Surrogate-model predictions

| compound | method | remark | work of interfacial separation [J/m^2] |
|---|---|---|---|
| Fm-3m ScS(100) on Fm-3m GeTe(100) | ML-r²SCAN+rVV10 | this method failed a lab check: work of separation | 0.73 |
| Im-3m Fe(100) on F-43m AlAs(100) | ML-r²SCAN+rVV10 | this method failed a lab check: work of separation | 3.02 |
| P4132 Ta3Al2C(110) on P4132 Nb3Al2C(110) | ML-r²SCAN+rVV10 | - | 6.04 |
| Pr2O2S(0001)/MgGeP2(100) stack | ML-r²SCAN+rVV10 | - | 0.66 |
| AuSn4(001)/Bi4Se3(0001) stack | ML-r²SCAN+rVV10 | - | 0.48 |
| Nb3Au(110)/TaP(103) stack | ML-r²SCAN+rVV10 | - | 4.09 |
| CoPt(001)/Cd2GeAs4(001) stack | ML-r²SCAN+rVV10 | this method failed a lab check: work of separation | 2.27 |
| Mo(110)/YPt3(111) stack | ML-r²SCAN+rVV10 | - | 4.51 |
| ZrH2(112)/Pb(100) stack | ML-r²SCAN+rVV10 | - | 1.38 |
| TiSi2(010) (Cmcm)/Ga2AsP(001) [zincblende (100)] stack | ML-r²SCAN+rVV10 | this method failed a lab check: work of separation | 1.98 |
| Ca3SnO(110)/CdSnP2(110) stack | ML-r²SCAN+rVV10 | - | 1.24 |
| MoN(10-10)/TiAl(001) stack | ML-r²SCAN+rVV10 | - | 5.49 |
| Pm-3m AuZn(110) on Pmmn TaNi3(010) | ML-r²SCAN+rVV10 | - | 3.58 |
| Hf5Si3(0001)/hexagonal ZnS(0001)B stack | ML-r²SCAN+rVV10 | this method failed a lab check: work of separation | 2.46 |
| ErMg(100)/CaI2(0001) stack | ML-r²SCAN+rVV10 | this method failed a lab check: work of separation | 0.5 |
| Ta4AlC3(0001)/GaAs(111)B stack | ML-r²SCAN+rVV10 | this method failed a lab check: work of separation | 3.37 |